Machine-learning estimates, not calculations

Pm-3m HoMg(110) grown on P6/mmm SrAg5(11-21) by ML-predicted r²SCAN+rVV10 => work of separation 2.01 J/m²
P-6m2 NbN(10-10) on R-3m Sr3V2O8(0001) by ML-predicted r²SCAN+rVV10 (remark: this method failed a lab check: work of separation) => work of separation 0.55 J/m²
R-3m NaHF2(01-12) grown on Imma BaPbO3(121) by ML-predicted r²SCAN+rVV10 => work of separation 0.71 J/m²
I4/mmm In(101) grown on Fm-3m Rb2Se(111) by ML-predicted r²SCAN+rVV10 (remark: this method failed a lab check: work of separation) => work of separation 0.36 J/m²
Pnma Co2Si(101) on Cmcm Nb2B3(010) by ML-predicted r²SCAN+rVV10 => work of separation 4.98 J/m²
R3m GeTe(11-20) grown on Pnma GdGaO3(001) by ML-predicted r²SCAN+rVV10 => work of separation 0.62 J/m²
C2/m CoGe(110) grown on P63/mmc NiAs(10-11) by ML-predicted r²SCAN+rVV10 => work of separation 2.97 J/m²
Pm-3n Mo3Ga(110) on P63/mmc Mg(0001) by ML-predicted r²SCAN+rVV10 => work of separation 2.71 J/m²
Pm-3m YZn(110) grown on R-3m RbNdS2(0001) by ML-predicted r²SCAN+rVV10 (remark: this method failed a lab check: work of separation) => work of separation 0.26 J/m²
P-62m Pd2Si(0001) on I41/amd Sn(110) by ML-predicted r²SCAN+rVV10 => work of separation 2.14 J/m²
I4mm BaSrTi2O6(110) [perovskite (100)] grown on I4/mmm Sr2TiO4(001) by ML-predicted r²SCAN+rVV10 => work of separation 2.97 J/m²
R-3m Bi(01-12) grown on Fm-3m Ni(111) by ML-predicted r²SCAN+rVV10 => work of separation 2.47 J/m²